Machine-learning estimates, not calculations

ML-estimated HSE06 gives a S–Mg defect pair (S_C–Mg_C) in 4H-SiC a binding energy (positive if they attract) (between neutral defects) of 3.89 eV.
estimated HSE06 gives a Si–Na defect pair (Si_La–Na_La) in A-La2O3 a binding energy (positive if they attract) (between neutral defects) of 4.01 eV.
ML-predicted HSE06 gives a W–Nb defect pair (W_In–Nb_In) in bixbyite In2O3 (remark: shallow levels aren't counted) a transition level above valence band (+4/+3) of 2.27 eV.
ML-HSE06 predicts that a Na–Cl defect pair (Na_i–Cl_i) in Si (remark: shallow levels aren't counted) has a transition level below conduction band (+1/0) of 0.28 eV.
ML-estimated r2SCAN predicts that C migration by the vacancy mechanism in Sc2O3 [Ia-3] (bixbyite, on O's site, paired with a vacancy of O, charge 0) has a migration barrier of 2.34 eV.
ML-estimated HSE06 gives a N–Li defect pair (N_O–Li_Si) in low quartz (SiO2) (remark: shallow levels aren't counted) a transition level above valence band (-2/-3) of 5.76 eV.
ML-HSE06 gives a Zr–F defect pair (Zr_i–F_i) in monoclinic ZrO2 (remark: shallow levels aren't counted) a transition level above valence band (+2/+1) of 3.62 eV.
ML-predicted HSE06 predicts that Sc on Ti's site next to Se on O's site in tetragonal SrTiO3 [I4/mcm] (remark: shallow levels aren't counted) has a transition level above valence band (+1/-1) of 1.38 eV.
surrogate HSE06 gives a Na–Al defect pair (Na_Zr–Al_Si) in tetragonal ZrSiO4 [I41/amd, #141] (remark: shallow levels aren't counted) a transition level above valence band (+1/0) of 0.32 eV.
ML-HSE06 gives Lu on W's site next to Mg on W's site in 2H-WS2 [P63/mmc] a binding energy (positive if they attract) (Fermi level at the conduction band's bottom) of -1.27 eV.
surrogate HSE06 gives a vacancy–Re defect pair (Vac_Si–Re_Ge) in zinc-blende Si0.5Ge0.5 [F-43m, #216] (long-range-ordered alloy) a binding energy (positive if they attract) (Re_Ge(+1) + v_Si(-2) → Re_Ge–v_Si(-1)) of 2.56 eV.
ML-HSE06 gives migration of the Ta interstitial in zinc selenide ZnSe (singly positive) a migration barrier of 1.25 eV.